Approximate values from a learned model for real and hypothetical materials (not first-principles results)

When crystalline AgTiN2 on amorphous HfO2 is calculated with ML-DFT-r2SCAN (remark: a learned potential made the glass; this method failed a lab check), the effective work function is 4.25 eV. When Au2Pd6Sb (space group C2/m, No. 12) is calculated with ML-DFT-r2SCAN, the predicted band gap is 0.00 eV. When a PdTe2(0001) contact on BaSe(100) is calculated with ML-r2SCAN+rVV10 with HSE06 band edges (remark: this method failed a lab check), the electron barrier is 1.87 eV. When the (001) surface of SrGe2Te2Cl2 (space group C2/m) (from the bulk band edges) is calculated with ML-DFT-HSE06, the ionization energy is 5.45 eV. We ran ML-r2SCAN+rVV10 on Y6InSi2Au2Se (space group P1, No. 1) and found that its formation energy is -1.04 eV/atom. When Ba at an interstitial site (Ba_i) in copper germanium sulfide (space group Cc, No. 9) is calculated with an ML model of the study of a defect (r2SCAN, against HSE06's band edges) (remark: further charges may be stable), the defect's formation energy in mid-gap, under the growth that favours it is 4.92 eV. When Hf-site Ga (Ga_Hf) in HfCdTeO6 (space group P312, No. 149) (at the chemical potential limit most favorable to the defect) is calculated with ML-r2SCAN with HSE06 band edges (remark: further charges may be stable), the formation energy with Fermi level in mid gap is 1.15 eV. We ran ML-r2SCAN+rVV10 on the δ-NbN(100)/perovskite CaSnO3(001) interface (remark: this method failed a lab check) and found that its work of separation is 2.63 J/m². When MgVO3 (space group Cmcm) is calculated with ML-DFT-HSE06, the electronic permittivity is 2.94. When SeS2 (space group P1) is calculated with ML-r2SCAN and r2SCAN+rVV10, the static dielectric constant is 5.82. When K5LiF12 (space group P-1, No. 2) is calculated with ML-DFT-HSE06, the predicted band gap is 3.29 eV. We ran ML-r2SCAN+rVV10 on the (010) surface of Mg5Te4Se (space group Imm2) and found that its surface energy is 0.46 J/m2. We ran ML-r2SCAN+U on Mg2FeNb2O8 (space group C2/c) and found that its bulk modulus is 146 GPa. When amorphous Sn42B31Zn18Zr9 oxide is calculated with ML-r2SCAN+rVV10 (remark: a learned potential made the glass), the Young's modulus is 105 GPa. When Bi2Ca2O5(100) (space group Pnma, No. 62) is calculated with ML-DFT-r2SCAN, the ionization energy is 5.15 eV. We ran ML-DFT-r2SCAN on TiZrPbCaO6 (space group P21, No. 4) and found that its static dielectric constant is 82. When Te vacancy (V_Te) diffusion in CdTeS3 (space group Im-3m, No. 229) (ion charge: 3, path: the easiest) is calculated with ML-HSE06 on a learned potential's paths, the migration barrier is 1.21 eV. When the Ta2Se3(10-1)/CaGe2O5(100) interface is calculated with ML-r2SCAN+rVV10 (remark: this method failed a lab check), the work of separation is 0.55 J/m². We ran ML-DFT-r2SCAN on TlPdLa (space group P-62m, No. 189) and found that its shear modulus is 24.9 GPa. When Sn2NiO5 (space group Pm, No. 6) is calculated with ML-r2SCAN+U+rVV10 (remark: without LO-TO splitting), the highest zone-center phonon frequency is 726 cm-1. We ran ML-DFT-HSE06 on PbCaPdO3 (space group Imm2) and found that its electronic permittivity is 6.03. We ran ML-DFT-HSE06 on Sn2HfO6 (space group Pnma, No. 62) and found that its predicted band gap is 4.01 eV. We ran ML-r2SCAN+rVV10 on MgRb4Cl6 (space group R-3c, No. 167) and found that its predicted band gap is 5.46 eV. We ran ML-DFT-r2SCAN on the (023) surface of TlSc2O4 (space group Cmcm) and found that its work function is 5.12 eV. When W(110) on Li2O(110) (antifluorite structure) is calculated with ML-r2SCAN+rVV10 with HSE06 band edges, the electron barrier is 2.87 eV. We ran ML-DFT-r2SCAN on GaMnFe2 (space group I4mm, No. 107) (remark: without LO-TO splitting) and found that its highest zone-center phonon frequency is 280 cm-1. We ran ML-DFT-r2SCAN on strontium peroxide (space group Pa-3, No. 205) (remark: without LO-TO splitting) and found that its highest zone-center phonon frequency is 883 cm-1. When BiNi4B3O8F4(101) (space group Imma, No. 74) is calculated with ML-DFT-r2SCAN, the surface energy is 0.76 J/m2. We ran ML-r2SCAN+rVV10 on Mg2SnBi4 (space group I4/mmm) and found that its plasma frequency is 6.57 eV. We ran ML-DFT-r2SCAN on Si(001) covered by NbNi3, with H segregated at the interface and found that its interface energy is 0.20 J/m². We ran an ML model of a dielectric-dependent hybrid with spin–orbit coupling on SrHfO3/Ba0.5Sr0.5HfO3 on BaHf0.75Sn0.25O3(001) (remark: this method failed a lab check) and found that its hole barrier from the first layer into the second is -0.03 eV. We ran ML-DFT-r2SCAN on Al2SmLaO6(010) (space group Pmn21, No. 31) and found that its surface energy is 1.62 J/m2.